Predictions of a model fitted to DFT for materials that may not exist.

Within ML-r²SCAN, Zr$_2$NbVBi$_2$O$_{12}$ (P2$_1$) is found to have a tensile modulus of 132 GPa.
BaHf$_2$Pd$_4$ (I4/mmm) was studied in ML-r²SCAN, where its tensile modulus equals 87 GPa.
Ti5CuGa4 (P4/mmm) was studied in ML-r²SCAN, where its tensile modulus equals 187 GPa.
RbCrP$_2$O$_7$ (P2$_1$/c) was studied in ML-r2SCAN+U, where its tensile modulus equals 121 GPa.
MgAsP (I212121) was studied in ML-r²SCAN, where its tensile modulus equals 65 GPa.
lithium hexafluoroplumbate(IV) (P$\bar{3}$m1) was studied in ML-r2SCAN+U, where its tensile modulus equals 72 GPa.
Within ML-r²SCAN, Sc$_4$C$_2$SBr (P$\bar{6}$m2) is found to have a tensile modulus of 199 GPa.
Within ML-r²SCAN, ordered La$_2$Hf$_{0.6}$Ti$_{0.4}$MgAs$_4$ (Cm) is found to have a tensile modulus of 109 GPa.
Within ML-r²SCAN, Ti$_8$Al$_4$Si$_3$O (P$\bar{3}$m1) is found to have a tensile modulus of 225 GPa.
Within ML-r2SCAN+U, TiBe$_3$Zn$_4$Os$_6$O$_{23}$ (Amm2) is found to have a tensile modulus of 255 GPa.
Mo$_2$FeAl$_4$B$_2$ (Pmmn) was studied in ML-r²SCAN, where its tensile modulus equals 320 GPa.
Within ML-r²SCAN, La$_2$MgMo$_3$Sn$_4$ (P$\bar{4}$m2) is found to have a tensile modulus of 105 GPa.
Within ML-r²SCAN, SrPd$_4$B (Pnma) is found to have a tensile modulus of 119 GPa.
Si$_2$FeRhBi$_2$ (R3m) was studied in ML-r²SCAN, where its tensile modulus equals 66 GPa.
Y$_4$MnSn$_2$HgSe$_{10}$ (Pna2$_1$) was studied in ML-r²SCAN, where its tensile modulus equals 61 GPa.
Within ML-r2SCAN+D4, gallium sesquitelluride (P2$_1$/c) is found to have a tensile modulus of 26.5 GPa.
Hf$_2$Zr$_2$V (R$\bar{3}$m) was studied in ML-r²SCAN, where its tensile modulus equals 117 GPa.
Within ML-r2SCAN+rVV10, Sc$_6$Ni$_2$O (Fm$\bar{3}$m) is found to have a tensile modulus of 109 GPa.
Within ML-r²SCAN, CaTiZrCu (P4mm) is found to have a tensile modulus of 87 GPa.
NaCrO$_3$F (P2$_1$/m) was studied in ML-r²SCAN, where its tensile modulus equals 30.3 GPa.
Within ML-r2SCAN+rVV10, BaSr2PdBO2Cl (P4/nmm) is found to have a tensile modulus of 77 GPa.
Within ML-r²SCAN, La$_2$SrFe$_5$ (I4/mmm) is found to have a tensile modulus of 44.9 GPa.
Ti4VAs5 (C2/m) was studied in ML-GGA-PBEsol, where its tensile modulus equals 189 GPa.
Within ML-r2SCAN+rVV10, ordered SrTe$_{0.5}$S$_{0.5}$ (R$\bar{3}$m) is found to have a tensile modulus of 70 GPa.
Within ML-r²SCAN, SrPt$_4$Sn$_6$ (I$\bar{4}$2m) is found to have a tensile modulus of 85 GPa.
Li$_2$ZnFeO$_4$ (P2/m) was studied in ML-r2SCAN+U, where its tensile modulus equals 186 GPa.
Ta$_8$Tl$_3$C$_4$SeS$_9$ (P1) was studied in ML-r²SCAN, where its tensile modulus equals 72 GPa.
Cu$_{12}$Zr$_8$O$_{27}$ (P$\bar{1}$) was studied in ML-r2SCAN+U, where its tensile modulus equals 156 GPa.
Ca$_2$CrTaO$_6$ (Cmm2) was studied in ML-r2SCAN+U, where its tensile modulus equals 249 GPa.
SnTi$_2$Au$_2$Ir$_2$Al (P$\bar{4}$m2) was studied in ML-r²SCAN, where its tensile modulus equals 84 GPa.
Within ML-r²SCAN, RuPdP (Ima2) is found to have a tensile modulus of 177 GPa.
Gd$_2$O$_2$C (P$\bar{4}$3n) was studied in ML-r²SCAN, where its tensile modulus equals 147 GPa.